Output of a DFT surrogate for known or invented materials:

## tetragonal FePb2Br6 (I4/mmm), (001) surface, from the bulk band edges
ML-HSE06 hybrid DFT results
ionization energy: 6.7 eV

## tetragonal Ag2BaSe2 (I41/amd), (112) surface, from the bulk band edges
ML-r2SCAN+rVV10 results
ionization energy: 5.2 eV

## tetragonal Ga2Ac2SrO7 (I4/mmm), (103) surface, from the bulk band edges
ML-r2SCAN meta-GGA results
ionization energy: 5.0 eV

## BaPbSiS4 (P21/m), (10-1) surface, from the bulk band edges
ML-HSE06 hybrid DFT results
ionization energy: 5.4 eV

## trigonal Pt4NiMnCaO11 (P-3m1), (01-12) surface, from the bulk band edges
ML-HSE06 hybrid DFT results
ionization energy: 6.2 eV

## tetragonal MnBaAsF (P4/nmm), (101) surface, from the bulk band edges
ML-r2SCAN meta-GGA results
ionization energy: 3.6 eV

## orthorhombic Rh2BaGe4S6 (Pbca), (001) surface, from the bulk band edges
ML-HSE06 hybrid DFT results
ionization energy: 5.6 eV

## monoclinic SnFeAlAs2H2O10 (C2/m), (51-1) surface, from the bulk band edges
ML-HSE06 hybrid DFT results
ionization energy: 8.1 eV